Properties predicted by machine learning (not simulated directly):

With ML-r2SCAN, we obtain for Fe6Si7Pd26Pb28Au (space group R-3m) a bulk modulus of 88 GPa.
Calculations on amorphous SiO2/HfO2 with an oxide layer of 75% Ac and 25% Mo with ML-r2SCAN (remark: a learned potential made the glass; this method failed a lab check; the HfO2 is largely crystalline) yield a threshold shift of -0.53 V.